Crystal & Theory & Remark & Result \\
\hline
non-crystalline Se₀.₅₃Hf₀.₄₁Ga₀.₀₆ & ML-r2SCAN+rVV10 & a learned potential made the glass & Young's modulus 69 GPa \\
InGaP₂(001)–ZrIr₂ interface & ML-DFT-r2SCAN & - & interface energy 0.35 J/m² \\